Machine-learning estimates, not calculations

## baddeleyite-type HfO2, one C atom in place of a host O atom adjacent to one Cr atom in an interstitial position
estimated HSE06 results
remark: shallow levels aren't counted
ε(+2/+1) referenced to the valence band edge: 2.48 eV